Within ML-r2SCAN+rVV10 with HSE06 band edges, S on the Cd site in ordered Zn0.25Cd0.75S (space group P-43m, no. 215) (remark: further charges may be stable) is found to have a transition level above valence band (+1/0) of 0.78 eV.
Li at an interstitial site in N2O6W (space group P21/c, no. 14) was studied in ML-r2SCAN+rVV10 with HSE06 band edges (remark: further charges may be stable), where its transition level above valence band (+1/0) equals 2.70 eV.